Neural-network predictions for possibly hypothetical materials

ML-HSE06, on the structure from r²SCAN run on monoclinic B3O42Ti9Y13 (P2_1, #4) finished: ion-clamped dielectric constant = 4.17
ML-r²SCAN+rVV10 run on tetragonal RhY (I-4, #82) finished: estimated band-gap energy = 0.00 eV
ML-r2SCAN meta-GGA run on LaY2Si6 (P6/mmm), (0001) surface finished: WF = 4.04 eV
ML-r²SCAN+rVV10 run on Pm-3m TbMg(100) deposited on Fm-3m CaTe(100) (remark: this method failed a lab check) finished: work per unit area to separate the interface into two free surfaces = 0.90 J/m²
ML-r²SCAN+rVV10 with HSE06 band edges run on single-layer PdS2/VTe2 (remark: this method failed a lab check) finished: n-type SBH = 0.89 eV
ML-r²SCAN+rVV10 run on triclinic Al2As2Bi6MgSe16 (P-1, #2), (001) face, from the bulk band edges finished: ionization potential (IP) = 5.67 eV
ML-r2SCAN meta-GGA run on Fe59B25Ta16 metallic glass (remark: a learned potential made the glass) finished: energy of formation ΔEf = -0.01 eV atom⁻¹
ML-HSE06 + SOC run on In0.125Al0.8125Ga0.0625As0.875Sb0.125/GaPSb (Sb content 75%) heterojunction, coherently strained to (110)-oriented InP (remark: this method failed a lab check) finished: conduction band step from In0.125Al0.8125Ga0.0625As0.875Sb0.125 to GaP0.25Sb0.75 = -0.07 eV
ML-r2SCAN meta-GGA run on Ni4GaC2P (P-6m2) finished: formation enthalpy = -0.07 eV atom⁻¹
ML-GW (G0W0 from r²SCAN) run on monoclinic AgO3SbSe24Sr25 (P2_1, #4) finished: estimated band-gap energy = 2.81 eV
ML-r²SCAN+rVV10 with HSE06 band edges run on Re(0001) deposited on NaTaO3(120) finished: n-type SBH = 0.34 eV
ML-HSE06 on a learned potential's paths run on LiIn5S8 (F-43m), In migration by the interstitial mechanism, charge: 1, path: the easiest finished: migration energy ΔEm = 0.89 eV
ML-r²SCAN+rVV10 run on C11H16Zr4O2Se (P-1) finished: average electron effective mass = 9.2 m_e
ML-r2SCAN meta-GGA run on amorphous Al76B18Ni6 oxide (remark: a learned potential made the glass) finished: ε(0) = 7.8
ML-r2SCAN meta-GGA run on cubic BCGa2Sc6 (Fm-3m, #225) finished: compression modulus = 94 GPa
ML-r2SCAN meta-GGA run on Ag2BiV3S6 (P-62m) finished: plasma frequency ωp = 1.89 eV
ML-r2SCAN meta-GGA run on trigonal Al2CaIr2Mg (P-3m1, #164) finished: compression modulus = 95 GPa
ML-r²SCAN+rVV10 with HSE06 band edges run on Pnna BiNbO4(010)/F-43m YPtSb(110) interface finished: valence band step from YPtSb to BiNbO4 = -3.49 eV
ML-r²SCAN+rVV10 run on rhombohedral La8Po3PtS4 (R-3m, #166) finished: plasma frequency ωp = 1.90 eV
ML-r2SCAN meta-GGA run on hexagonal Hf3S4Te2 (P-62m, #189) finished: r2SCAN electronic dielectric constant = 10.1
ML-r2SCAN meta-GGA run on a-AlO0.86N0.42 (remark: a learned potential made the glass) finished: per-atom formation energy = -2.42 eV atom⁻¹
ML-r²SCAN+rVV10 with HSE06 band edges run on Cr(110) deposited on HfSiO4(100) finished: n-type SBH = 2.50 eV
ML-r2SCAN meta-GGA run on a-Al2O3 with a HfSi overlayer, with 7 O/nm² at the interface (remark: a learned potential made the glass) finished: work of separation with slabs frozen at the interface geometry = 2.48 J/m²
ML-r²SCAN+rVV10 run on P6_3/mmc InGaO3(0001) deposited on P6/mmm SrPd5(0001) (remark: this method failed a lab check) finished: work per unit area to separate the interface into two free surfaces = 1.73 J/m²
ML-r²SCAN+rVV10 run on hexagonal BiRhSr (P6_3/mmc, #194), (20-21) face finished: E_surf = 0.86 J/m²
ML-DFT (PBEsol) run on cubic H8HfSc3 (Pm-3m, #221) finished: compression modulus = 122 GPa
ML-DFT-LDA run on YSnGe (Cmcm), (111) surface finished: WF = 4.06 eV
ML-r2SCAN meta-GGA run on a-Al32Sb27Cu22Se19 (remark: a learned potential made the glass) finished: ε(0) = 17.4
ML-r2SCAN meta-GGA run on Ba solute in Cu at 450 K finished: Gibbs free energy of grain boundary segregation = -2.33 eV
ML-HSE06 hybrid DFT run on orthorhombic perovskite HfO3Sr (Pnma, #62), B atom occupying a Hf lattice site (BHf) (remark: further charges may be stable) finished: (+/0) level relative to the valence band maximum = 1.09 eV
ML-r2SCAN meta-GGA run on monoclinic Pd5Pt5Ti2 (C2/m, #12) finished: estimated band-gap energy = 0.00 eV
ML-r²SCAN with HSE06 band edges run on cubic Ca3O4Zn (P-43m, #215), O self-interstitial (O_{i}) (remark: further charges may be stable) finished: (+/0) level relative to the valence band maximum = 0.68 eV